# Surrogate-model predictions for known or invented materials

Formula  Symmetry  Case  Method  Remark  Result
La4FeSb2S10  Pbcm  lithium substituting for antimony, in the growth environment that most promotes this defect  ML-r2SCAN with HSE06 band edges  further charges may be stable  formation energy with Fermi level in mid gap 0.20 eV
AgZnInSe3  Cm  fluorine substituting for selenium  ML-DD-RSH-CAM  further charges may be stable  transition level above valence band (0/-1) 1.30 eV